Predictions of a model fitted to DFT for known or invented materials (not calculations).

When tetragonal BaWO4(101) covered by hexagonal Ti(0001) is calculated with ML-r²SCAN+rVV10 with HSE06 band edges (remark: this method failed a lab check), the ΦBn is 0.75 eV.

We ran ML-DFT (r2SCAN) on the (100) surface of Li2ZnP2O7 (P42/mnm) (from the bulk band edges) and found that its IP is 7.57 eV.

We ran ML-DFT (r2SCAN) on amorphous SiO2/HfO2 with an oxide layer of Tm, at 10.9×10¹⁴ cations/cm² (remark: a learned potential made the glass; this method failed a lab check; the HfO2 is largely crystalline) and found that its ΔVT is -0.244 V.

When a V(Al) (q = 0) center in MgInAlS4 (No. 82) (in the aluminum-rich limit) is calculated with ML-r²SCAN+rVV10, the defect formation enthalpy ΔHf is 6.26 eV.

When C10H9CdNO8 (No. 2) is calculated with ML-r²SCAN+rVV10, the E_form is -0.65 eV per atom.

When the KNbO3/SrSn0.25Hf0.75O3 heterojunction, coherently strained to (001)-oriented BaSnO3 is calculated with an ML model of a dielectric-dependent hybrid with spin–orbit coupling (remark: this method failed a lab check), the Ev(KNbO3) - Ev(SrHf0.75Sn0.25O3) is 0.78 eV.

When an Er(i) center in Er8ClO8F7 (No. 166) is calculated with ML-hybrid DFT (HSE06) (remark: further charges may be stable; 4f levels left out), the (−1/0) charge transition level above the VBM is 5.99 eV.

When a (100)-oriented surface of RuZn5 (No. 71) is calculated with ML-DFT (r2SCAN), the vacuum work function is 4.41 eV.

We ran ML-DFT (r2SCAN) on the (510) surface of Cu2Mg3Si4O14 (C2/c) (from the bulk band edges) and found that its IP is 7.45 eV.

When Ti0.58Al0.26Nb0.16O1.95 glass is calculated with ML-r²SCAN+rVV10 (remark: a learned potential made the glass), the formation energy is -3.20 eV per atom.

We ran ML-r²SCAN with HSE06 band edges on the GaN(10-10)/HfSi2 interface (remark: this method failed a lab check) and found that its ΦBn is 0.61 eV.

We ran ML-r²SCAN+rVV10 with HSE06 band edges on ZrS3 monolayer supported on PdBi2 (remark: this method failed a lab check) and found that its ΦBn is 0.06 eV.

When a (100)-oriented surface of nickel dicyanamide (No. 215) (from the bulk band edges) is calculated with ML-hybrid DFT (HSE06), the IP is 8.28 eV.

We ran ML-DFT (r2SCAN) on Sc2(HfN2)3 (No. 167) (for T = 300 K) and found that its lattice thermal conductivity κl in the absence of isotopic disorder is 8.3 W/(m·K).

When La3CuO2Se3 (No. 62) is calculated with ML-DFT (r2SCAN), the CBM effective mass is 1.01 m₀.

When SrTb2O4 (No. 12) is calculated with ML-PBE0, the total (electronic + ionic) dielectric constant is 17.3.

When monolayer MoSSe (Se side down) on As(01-12) is calculated with ML-r²SCAN+rVV10 with HSE06 band edges (remark: this method failed a lab check), the ΦBn is 0.83 eV.

When trigonal Er2O2Se(0001) covered by D03-ordered Fe3Al(100) is calculated with ML-r²SCAN+rVV10 with HSE06 band edges (remark: this method failed a lab check; 4f levels left out), the ΦBn is 1.14 eV.

When MgHgGe3Se5S3 (No. 4) is calculated with ML-DFT (r2SCAN), the modulus of rigidity is 13.6 GPa.

When Sr6Fe2Ni2Ir2Au9O9 (No. 1) is calculated with ML-r²SCAN+U, the modulus of rigidity is 30.1 GPa.

When Ni(111)/TiO2-terminated BaTiO3(001) is calculated with ML-r²SCAN+rVV10 (remark: this method failed a lab check), the work of separation is 1.78 J/m^2.

We ran ML-DFT (r2SCAN) on Rh3PdAl4 (No. 139) and found that its estimated energy gap is 0.00 eV.

When a (40-1)-oriented surface of aluminum tantalate (No. 12) is calculated with ML-RPBE, the DFT-RPBE adsorption energy E_ads of H is 1.05 eV.

When amorphous Hf74Zn22Al4 oxide is calculated with ML-r²SCAN with HSE06's shift (remark: a learned potential made the glass; this method failed a lab check), the estimated Eg (Tauc) is 5.20 eV.